ML estimates for known or invented materials:

The (112) surface of LaWGe (I41md) was studied in ML-RPBE, where its H adsorption energy (RPBE) equals -0.96 eV.

Sr4As2O (001) [I4/mmm] on AlSb (110) [F-43m] was studied in ML-r2SCAN+rVV10 with HSE06 band edges, where its valence band step from AlSb to Sr4As2O equals -0.40 eV.

Mn2PdCu6 (C2/m) was studied in ML-r²SCAN, where its plasma frequency equals 4.84 eV.

Within ML-HSE06, NbSr2O4Cl(100) surface (No. 129) (from the bulk band edges) is found to have an ionization potential of 6.15 eV.

Zn3CoAl8O16 (zinc cobalt aluminum oxide) (No. 115) was studied in ML-r2SCAN+U and HSE06, where its optical permittivity ε_opt equals 3.18.

CsGeI2Br (No. 8) was studied in ML-HSE06, where its estimated bandgap energy equals 0.98 eV.

Hg2BaSiTe2S2 (No. 2) was studied in ML-r2SCAN+rVV10, where its conduction-band effective mass equals 0.40 m_0.

K2Rb2OF2 (Pbam) was studied in ML-r2SCAN+rVV10, where its conduction-band effective mass equals 0.48 m_0.

amorphous (Sc2O3)0.527(WO3)0.473 was studied in ML-r2SCAN+rVV10 (remark: a learned potential made the glass), where its dens. equals 5.08 g/cm3.

Within ML-r2SCAN+rVV10, amorphous Ti87Sc13 oxynitride with 50% N (remark: a learned potential made the glass) is found to have a tensile modulus of 160 GPa.

Sc2Y4Ga3C3 (scandium yttrium gallium carbide) (No. 15) was studied in ML-r²SCAN, where its estimated bandgap energy equals 0.00 eV.

Within ML-r²SCAN, Mg2SO6H2 (No. 15) is found to have a conduction-band effective mass of 0.51 m_0.

A (101)-oriented surface of La6Ir3Ag intermetallic (No. 81) was studied in ML-RPBE, where its H adsorption energy (RPBE) equals -0.60 eV.

ScIrGaAl4 intermetallic (No. 25) was studied in ML-r²SCAN, where its heat of formation equals -0.65 eV/atom.

amorphous Hf94Te6 oxide was studied in ML-r2SCAN+rVV10 (remark: a learned potential made the glass), where its tensile modulus equals 142 GPa.

Pt2Mo3 intermetallic (No. 162) was studied in ML-r²SCAN, where its estimated bandgap energy equals 0.00 eV.

amorphous (SiO2)0.59(TiO2)0.41 was studied in ML-r²SCAN (remark: a learned potential made the glass), where its formation energy per atom (ΔEf) equals -2.94 eV/atom.

CuKZrTe4 (Pc) was studied in ML-r2SCAN+rVV10, where its estimated bandgap energy equals 0.00 eV.

Within ML-r²SCAN, the LaH2/O-terminated diamond (111) interface is found to have an interfacial energy per unit area (γ_int) of -5.97 J m⁻².

Pb (111) bonded to orthorhombic perovskite-type LaInO3 (010) was studied in ML-r2SCAN+rVV10 (remark: this method failed a lab check), where its work of interfacial separation per unit area equals 1.65 J m⁻².

Ga3Ni4As4 (gallium nickel arsenide) (No. 6) was studied in ML-r2SCAN+rVV10, where its estimated bandgap energy equals 0.00 eV.

A (110)-oriented surface of LiPdGa2 intermetallic (No. 225) was studied in an ML model of the study of adsorption in HSE06 (starting from r2SCAN's structures), where its ΔE_ads(CO) at the HSE06 level equals -0.57 eV.

Within ML-r²SCAN, SiO2/HfO2 (amorphous, oxide dipole layer with Cs/Ho = 50/50, Cs + Ho dose: 10.9×10¹⁴ atoms/cm²) (remark: a learned potential made the glass; this method failed a lab check; the HfO2 is largely crystalline) is found to have a Vth shift of -1.131 V.

Within ML-r²SCAN, Mo3Sc4Zr3Mg2As12(121) surface (No. 13) is found to have a WF of 4.34 eV.

Within ML-r²SCAN, a (20-1)-oriented surface of FePt6 intermetallic (No. 12) is found to have a surface energy γ of 1.86 J m⁻².

Within ML-r2SCAN+D3, amorphous Ga35Ge16Te12O37 (at.%) (remark: a learned potential made the glass) is found to have a formation energy per atom (ΔEf) of -1.09 eV/atom.

Within ML-r²SCAN, a largely disordered Au3Cu/amorphous ZrO2 gate stack, interfacial oxygen 2 nm⁻² (remark: a learned potential made the glass; this method failed a lab check) is found to have a Φm,eff of 5.47 eV.

A (001)-oriented surface of Gd2ZnO4 (gadolinium zinc oxide) (No. 62) was studied in ML-r²SCAN, where its surface energy γ equals 0.95 J m⁻².

Mg on Cu's site in YCuSeS (P3m1) was studied in ML-r2SCAN with HSE06 band edges (remark: further charges may be stable), where its (0/-) level relative to the valence band maximum equals 2.16 eV.

Tl2BiScTe4 (thallium bismuth scandium telluride) (No. 8) was studied in ML-r2SCAN+rVV10 and PBEsol+U, where its optical permittivity ε_opt equals 18.6.

Within ML-r²SCAN, PdNiH (palladium nickel hydride) (No. 129) is found to have a heat of formation of 0.00 eV/atom.

Within ML-r2SCAN+rVV10, a film of Au (111) [Fm-3m] on BiPO4 (0001) [P3121] (remark: this method failed a lab check) is found to have an interface separation energy of 0.60 J m⁻².